Values estimated by a neural network

crystal  space group  case  method  remark  result
In<sub>5</sub>Mo  P6<sub>3</sub>22  In/Mo site exchange, charge: 0  ML-r2SCAN  -  ΔE for site exchange of a nearby atom pair 2.16 eV
Sb<sub>8</sub>Cu  R-3  (3-2-12) facet  ML-r2SCAN  -  surface formation energy 0.30 J/m²
GaMg<sub>6</sub>LiO<sub>8</sub>  Fm-3m  neutral Mg-site vacancy, Mg-rich conditions  ML-r2SCAN  -  ΔE<sub>f</sub> 8.84 eV
Ta<sub>3</sub>ScZr<sub>3</sub>N<sub>10</sub>  P1  -  ML-r2SCAN  -  total (electronic + ionic) dielectric constant 52.6
crystalline Nb3Au on amorphous Al2O3 with 2 O/nm² between them  -  -  ML-r2SCAN  a learned potential made the glass  unrelaxed W<sub>sep</sub> 2.55 J/m²
Rh<sub>2</sub>Si–beryllium telluride (001) interface  -  -  ML-r2SCAN  -  energy per unit interface area 1.23 J/m²
non-crystalline 71.8SiO<sub>2</sub>·14.1Al<sub>2</sub>O<sub>3</sub>·14.1B<sub>2</sub>O<sub>3</sub>  -  -  ML-r2SCAN  a learned potential made the glass  dielectric constant κ (static) 4.25
RuAg<sub>2</sub>Ti<sub>2</sub>SrF<sub>12</sub>  P2/m  -  ML-r2SCAN  -  E<sub>f</sub> -2.88 eV atom⁻¹
PrMgCo5Si3Mo  P4/mmm  -  ML-r2SCAN  -  shear modulus G 91 GPa
platinum(111) on top of scandium nitride (001)  -  -  ML-r2SCAN+rVV10  this method failed a lab check  reversible work per unit area to separate the interface into two free surfaces 2.27 J/m²
RuHf<sub>2</sub>P<sub>3</sub>  P-3m1  -  ML-r2SCAN  -  Drude plasma energy ħΩ_p 3.87 eV
Gd<sub>4</sub>O<sub>9</sub>B<sub>2</sub>  Cmc2<sub>1</sub>  temperature: 300  ML-r2SCAN  -  lattice contribution to the thermal conductivity at 300 K (directional average, single isotope per element, r2SCAN + BTE) 2.17 W m-1 K-1
Na16As4SeO  R-3  -  ML-r2SCAN+rVV10  -  effective mass of a hole (m*<sub>h</sub>) 3.07 m0
MoVY<sub>4</sub>P<sub>8</sub>O<sub>31</sub>  Cmc2<sub>1</sub>  -  ML-HSE06  -  predicted band gap 2.49 eV
Cd<sub>2</sub>Mg<sub>2</sub>TeSe<sub>3</sub>  C2  F on the Se site, growth conditions most conducive to defect formation  ML-r2SCAN+rVV10 with HSE06 band edges  further charges may be stable  defect formation energy at mid-gap 1.29 eV
Mg<sub>3</sub>SbN  P6<sub>3</sub>/mmc  (10-12) facet  ML-r2SCAN  -  surface formation energy 1.03 J/m²
Li<sub>2</sub>GeO<sub>3</sub> (lithium metagermanate)  Cmc2<sub>1</sub>  -  ML-r2SCAN  -  electron band mass 0.53 m0
ZnCr<sub>2</sub>Ge  Pmmn  -  ML-r2SCAN  -  resistivity ρ at 300 K 57 μΩ cm
SnCo<sub>3</sub>In  P4mm  -  ML-r2SCAN  -  shear modulus G 49 GPa
potassium(110) on top of rutile-structured titanium dioxide (101)  -  -  ML-r2SCAN+rVV10 with HSE06 band edges  -  n-type SBH 0.22 eV
Hg<sub>12</sub>In<sub>2</sub>Sb<sub>8</sub>I<sub>3</sub>Cl<sub>3</sub>  Cmc2<sub>1</sub>  -  ML-r2SCAN+rVV10  -  shear modulus G 8.7 GPa
amorphous Al0.8Sc0.2O1.5 on 4H-SiC  -  -  ML-r2SCAN with hybrid band edges  a learned potential made the glass; this method failed a lab check  CBO (Al<sub>0.8</sub>Sc<sub>0.2</sub>O<sub>1.5</sub> − 4H-SiC) 1.14 eV
Y<sub>3</sub>SeO<sub>6</sub>  R-3  -  ML-r2SCAN+U  -  bulk modulus B<sub>0</sub> 134 GPa
In2GeSe5  R-3m  -  ML-r2SCAN+rVV10  -  E<sub>f</sub> -0.40 eV atom⁻¹
Ga<sub>2</sub>Zn<sub>2</sub>Sn  I4/mmm  -  ML-r2SCAN  -  shear modulus G 21.3 GPa
interface of sodium antimonate with lead metastannate on Ca<sub>0.5</sub>Pb<sub>0.5</sub>ZrO<sub>3</sub>(001)  -  -  an ML model of a dielectric-dependent hybrid + spin-orbit coupling  this method failed a lab check  CBO (PbSnO<sub>3</sub> − NaSbO<sub>3</sub>) 1.39 eV
non-crystalline Ni<sub>43</sub>Nb<sub>16</sub>Si<sub>8</sub>B<sub>33</sub>  -  -  ML-r2SCAN  a learned potential made the glass; the modulus is about 15% above a fully relaxed glass's  modulus of elasticity in tension 192 GPa
B<sub>2</sub>O<sub>3</sub> (boron trioxide)  Fddd  (001) facet  ML-r2SCAN  -  valence band maximum below the vacuum level 8.23 eV
ScCaSi<sub>2</sub>  P-6m2  -  ML-r2SCAN  -  predicted band gap 0.00 eV
Ir<sub>21</sub>Ni<sub>3</sub>Co<sub>2</sub>Y<sub>6</sub>  R3m  -  ML-r2SCAN  without LO-TO splitting  highest phonon wavenumber at q = 0 (without LO–TO splitting) 288 1/cm
PtSn on AlGaN2(000-1)  -  -  ML-r2SCAN  -  energy per unit interface area 2.18 J/m²
Ga<sub>2</sub>AuMg<sub>6</sub>  P-62m  (11-21) facet  ML-RPBE  -  RPBE adsorption energy of O -1.66 eV